Surrogate-model predictions

[estimated DFT-r2SCAN] Al2O3 (C2/m), Pt migration by the interstitial mechanism, θ-phase, charge +1: migration barrier = 0.62 eV